The following values are all machine-learning estimates of the named functional's results, rather than calculations or measurements. Some random noise has been added.

What does ML-estimated r2SCAN meta-GGA give for the work of separation after relaxation of the Cu(111)/YF3(010) (β-YF3 type) interface after the addition of 1.4e15 atoms/cm² of fluorine (remark: not checked against measurements)? 0.21 J m-2.
For reference, the ML-estimated r2SCAN+rVV10 film-substrate work of separation (including relaxation, with the impurity remaining on the surface where it is more stable) for the Ta(110)/HfO2(110) (polar orthorhombic hafnia structure) interface with boron at 1/3 monolayer coverage (remark: this method failed a lab check: a work of adhesion's change between two substrates) is 2.4 J m-2.
The relaxed interfacial work of separation obtained with ML-estimated r2SCAN meta-GGA for the interface between Sn(100) and Ga2O3(100) (β-gallia structure) containing nitrogen at an areal density of 5.7 nm^-2 (remark: not checked against measurements) is 0.2 J m-2.
The ML-estimated r2SCAN meta-GGA relaxed work of separation (impurity left on the energetically preferred surface) for the Ni(001)/In2O3(110) (bixbyite structure) interface with an amount of chlorine equivalent to 1/3 ML (remark: not checked against measurements) is 0.09 J m-2.
According to ML-estimated r2SCAN meta-GGA, the relaxed separation work for Cu(001)/NiSi(011) (MnP type) with fluorine at 9.8 atoms per nm² between film and substrate (remark: not checked against measurements) equals 0.01 J m-2.
The table lists the ML-estimated r2SCAN meta-GGA relaxed interfacial work of separation for CuZn(110)/TaSi2(11-21) (C40 type) with an amount of sulfur equivalent to 0.45 ML between film and substrate (remark: not checked against measurements) as about 0.8 J m-2.
For Ag(001) on HfO2(210) (polar orthorhombic hafnia structure) with 3.5 oxygen atoms per square nanometre where the two meet (remark: this method failed a lab check: a work of adhesion's change between two substrates), the ML-estimated r2SCAN+rVV10 relaxed work of separation is about 1.6 J m-2.
The work of separation (relaxed separated slabs minus the joined interface, per unit area, with the impurity on its preferred side) that ML-estimated r2SCAN meta-GGA assigns to the Pd(111)/BaO-ended BaSnO3(001) (cubic perovskite type) interface after the addition of magnesium impurities at 5.9e14 cm⁻² (remark: not checked against measurements) is about 1.8 J m-2.
With the ML-estimated r2SCAN+rVV10 functional, the film-substrate work of separation (including relaxation, with the impurity remaining on the surface where it is more stable) for Mo(110) deposited over 11.3 atoms of oxygen per square nanometre on TaN-ended Ta2N(10-11) (ε-Fe2N type) (remark: this method has passed no lab check, and failed one on pairs that react) works out to 2.3 J m-2.
With ML-estimated r2SCAN+rVV10, the separation energy per unit area (after relaxation, impurity kept on the side that minimizes the energy) for the Ru(0001)/PdCoO2(01-12) (delafossite type) boundary decorated with 4.4 magnesium atoms per square nanometre (remark: this method has passed no lab check, and failed one on pairs that react) is about 1.83 J m-2.
For a system consisting of ZrN(001) (rock salt type) covered first with an amount of boron equivalent to 1/2 ML and then with Sn(100) (remark: not checked against measurements), the ML-estimated r2SCAN meta-GGA separation energy per unit area (after relaxation, impurity kept on the side that minimizes the energy) is about 0.8 J m-2.
With exchange and correlation described by ML-estimated r2SCAN+rVV10, the work of adhesion (energy per area to part the interface into relaxed surfaces, leaving the impurity where the energy is lower) for Y(0001) on YF3(010) (β-YF3 type) with nitrogen at a coverage of 1.30 ML trapped beneath the film (remark: this method failed a lab check: a work of adhesion's change between two substrates) is 1.35 J m-2.
Note on Nb(110) deposited over phosphorus at an areal density of 12.7 nm^-2 on N-ended Ta2N(-12-11) (ε-Fe2N type) (remark: this method has passed no lab check, and failed one on pairs that react): relaxed work of separation (impurity left on the energetically preferred surface) with ML-estimated r2SCAN+rVV10 is about 2.32 J m-2.
